Estimated by a model fitted to DFT

ML-predicted r²SCAN+rVV10 gives Pm-3m NbO(110) on P-3m1 MgI2(0001) (remark: this method failed a lab check: work of separation) a work of separation W_sep of 0.42 J/m2.
ML-predicted r²SCAN+rVV10 gives a Pm3̄m MgPd(110)/P6₃/mmc RhTe(101̄0) junction a work of separation W_sep of 1.45 J/m2.
ML-predicted r²SCAN+rVV10 gives K(110) on Ti5Si3(10−10) (Mn5Si3 structure) (remark: this method has passed no lab check, and failed one on pairs that react) a work of separation W_sep of 1.13 J/m2.
ML-predicted r²SCAN+rVV10 predicts that an I4/m Ta₄N₅(100)/Immm Rb₂PtS₂(011) junction (remark: this method failed a lab check: work of separation) has a work of separation W_sep of 0.7 J/m2.
ML-predicted r²SCAN+rVV10 predicts that a Fd3̄m LaRu₂(100)/Pm3̄m SrMg(100) junction has a work of separation W_sep of 2.36 J/m2.
ML-predicted r²SCAN+rVV10 predicts that the NiAl(110)/Ta-terminated tungsten carbide-structured TaN(0001) interface (remark: this method has passed no lab check, and failed one on pairs that react) has a work of separation W_sep of 4.71 J/m2.
ML-predicted r²SCAN+rVV10 gives a Pnma SrCaGe(001)/Fm3̄m HfO₂(111) junction a work of separation W_sep of 0.82 J/m2.
ML-predicted r²SCAN+rVV10 gives Pbcn W2C(010) on Fm-3m Rh(111) a work of separation W_sep of 5.43 J/m2.
ML-predicted r²SCAN+rVV10 predicts that P63/mmc Ti2AlC(0001) on Immm K2PtS2(011) (remark: this method failed a lab check: work of separation) has a work of separation W_sep of 2.05 J/m2.
ML-predicted r²SCAN+rVV10 predicts that a F4̄3m GaP(110)/F4̄3m TmNiSb(110) junction has a work of separation W_sep of 1.58 J/m2.
ML-predicted r²SCAN+rVV10 predicts that a P4/mmm NbIr(110)/Im3̄m Ta(111) junction has a work of separation W_sep of 5.42 J/m2.
ML-predicted r²SCAN+rVV10 predicts that the Co(0001)/TaN-terminated ε-TaN-structured TaN(0001) interface (remark: this method has passed no lab check, and failed one on pairs that react) has a work of separation W_sep of 2.74 J/m2.
ML-predicted r²SCAN+rVV10 predicts that P4/mmm Ba2Nb5O9(001) on Pnma ZrPtGe(101) has a work of separation W_sep of 1.49 J/m2.
ML-predicted r²SCAN+rVV10 gives a P4/nmm ZrSiSe(001)/Fd3̄m LaNi₂(100) junction a work of separation W_sep of 1.44 J/m2.
ML-predicted r²SCAN+rVV10 predicts that R-3 TiNb3O6(10-11) on I-42d CuGaSe2(110) has a work of separation W_sep of 0.93 J/m2.
ML-predicted r²SCAN+rVV10 predicts that Pa-3 MgSe2(100) on P-3m1 ZrSe2(0001) has a work of separation W_sep of 0.24 J/m2.
ML-predicted r²SCAN+rVV10 predicts that a P6₃/mmc CuS(0001)/Fm3̄m KBr(100) junction (remark: this method failed a lab check: work of separation) has a work of separation W_sep of 0.37 J/m2.
ML-predicted r²SCAN+rVV10 gives a Fm3̄m TaN(100)/Cmmm BiTi₈O₇(010) junction a work of separation W_sep of 2.24 J/m2.
ML-predicted r²SCAN+rVV10 gives a Fddd TiSi₂(001)/P6/mmm TiB₂(0001) junction a work of separation W_sep of 4.85 J/m2.
ML-predicted r²SCAN+rVV10 predicts that a P3̄m1 HfTe₂(0001)/P6₃/mmc C(0001) junction has a work of separation W_sep of 0.37 J/m2.
ML-predicted r²SCAN+rVV10 gives a Cmcm CaPtO₃(001)/F4̄3m BeS(100) junction a work of separation W_sep of 1.81 J/m2.
ML-predicted r²SCAN+rVV10 predicts that a Pm3̄m MgPd(111)/I4̄2d CuGaS₂(110) junction (remark: this method failed a lab check: work of separation) has a work of separation W_sep of 1.57 J/m2.
ML-predicted r²SCAN+rVV10 gives a Cmcm Fe₃Al₂Si₄(001)/P4/mmm NbIr(100) junction a work of separation W_sep of 5.14 J/m2.
ML-predicted r²SCAN+rVV10 gives an I4/mmm WSi₂(110)/P4/mmm TiAl(001) junction a work of separation W_sep of 4.96 J/m2.
ML-predicted r²SCAN+rVV10 predicts that P-31c Ti3O(0001) on R-3c NaNO3(0001) (remark: this method failed a lab check: work of separation) has a work of separation W_sep of 5.51 J/m2.
ML-predicted r²SCAN+rVV10 gives an I4/mcm Co₂B(101)/P2₁/m MoTe₂(001) junction a work of separation W_sep of 1.24 J/m2.
ML-predicted r²SCAN+rVV10 predicts that a R3̄m Y₂C(101̄4)/Pnma Ni₂Si(100) junction has a work of separation W_sep of 3.51 J/m2.
ML-predicted r²SCAN+rVV10 gives a Pm3̄m Cu₃Au(100)/I4̄2d AgInSe₂(101) junction (remark: this method failed a lab check: work of separation) a work of separation W_sep of 1.63 J/m2.
ML-predicted r²SCAN+rVV10 gives a P2₁/c La₂SiO₅(101̄)/R3̄m BaTiF₆(011̄2) junction a work of separation W_sep of 0.81 J/m2.
ML-predicted r²SCAN+rVV10 gives an I4/mcm Ta₅Si₃(110)/Pm3̄n Mo₃Ge(110) junction a work of separation W_sep of 5.25 J/m2.
ML-predicted r²SCAN+rVV10 gives Fd-3m PrPt2(100) on P4/mmm MnPt(001) a work of separation W_sep of 3.68 J/m2.
ML-predicted r²SCAN+rVV10 gives a P6̄m2 WC(101̄0)/P6₃/mmc SrCuAs(101̄0) junction (remark: this method failed a lab check: work of separation) a work of separation W_sep of 1.66 J/m2.